According to ML-r2SCAN with HSE06 band edges, cobalt at the zirconium position (CoZr) in ZrO2 in Pca21 (remark: further charges may be stable) has a charge-state transition level (0/-) under the CBM of 4.19 eV.